Q: What does ML-r2SCAN give for Co on top of CdZnTe2(110)?
A: The interface energy is 1.98 J/m².

Task: estimate the ML-r2SCAN result for SnRuCoTi in F-43m.
Answer: shear modulus 88 GPa

Q: What does ML-r2SCAN+U give for Co4Al2Mn3O13 in C2?
A: The bulk modulus is 194 GPa.

Q: What does ML-r2SCAN+rVV10 give for Mg(0001) on anatase-type TiO2(101) (remark: this method failed a lab check)?
A: The work of separation is 1.11 J/m².